Surrogate-model predictions

Calculations on fcc Au(111) on orthorhombic CsCuO(110) with surrogate r²SCAN+rVV10 (remark: this method failed a lab check: work of separation) yield an ideal work of separation (W_sep) of 0.53 J m⁻².
With surrogate r²SCAN+rVV10, we obtain for P213 CoSi(100) on I4/mmm Sr3Ti2O7(001) (remark: this method failed a lab check: work of separation) an ideal work of separation (W_sep) of 1.06 J m⁻².